Surrogate-model predictions

[surrogate r2SCAN+rVV10] VN(100) [Fm-3m]/Pt2Si(100) [I4/mmm] stack: work of separation (WoS) = 1.82 J/m^2
[surrogate r2SCAN+rVV10] Fm-3m NdSe(100) on Pnma SrZrO3(101) (remark: this method failed a lab check: work of separation): work of separation (WoS) = 1.55 J/m^2